Estimated by a model fitted to DFT

I41/amd WB(001) on P42/mnm TiO2(100) by ML-estimated r2SCAN+rVV10 (remark: this method failed a lab check: work of separation) → work of separation 1.13 J/m²
cubic beryllium sulfide (110)/orthorhombic zinc silicon nitride (010) stack by ML-estimated r2SCAN+rVV10 → work of separation 1.03 J/m²
cubic scandium dodecaboride (100)/L12 VIr3(100) stack by ML-estimated r2SCAN+rVV10 → work of separation 6.01 J/m²
tetragonal NbPd3(001)/half-Heusler DyNiSb(100) stack by ML-estimated r2SCAN+rVV10 (remark: this method failed a lab check: work of separation) → work of separation 3.23 J/m²
oP10-CrB4(100)/trigonal germanium dioxide (10-10) stack by ML-estimated r2SCAN+rVV10 (remark: this method failed a lab check: work of separation) → work of separation 3.3 J/m²
antifluorite dirhodium phosphide (111)/cubic ScPt3(111) stack by ML-estimated r2SCAN+rVV10 → work of separation 3.05 J/m²
P63/mmc Ti3SiC2(0001) on I4/mcm V5Si3(101) by ML-estimated r2SCAN+rVV10 → work of separation 4.26 J/m²
η′-Cu6Sn5(001)/orthorhombic barium iodide (100) stack by ML-estimated r2SCAN+rVV10 (remark: this method failed a lab check: work of separation) → work of separation 0.43 J/m²